# Surrogate-model predictions for materials that may not exist (not calculations)

ML-r2SCAN+rVV10 gives monolayer antimonene on Ca2N a unrelaxed work of separation of 1.77 J/m².

ML-r2SCAN+rVV10 predicts that monolayer MoSSe (S side down) on an Al(100) electrode has a unrelaxed work of separation of 0.49 J/m².

ML-r2SCAN+rVV10 predicts that monolayer Bi$_{2}$Se$_{3}$ on a Cu(110) electrode has a unrelaxed work of separation of 1.64 J/m².

ML-r2SCAN+rVV10 gives monolayer MoSSe (Se side down) on a ZrSiSe electrode a unrelaxed work of separation of 0.30 J/m².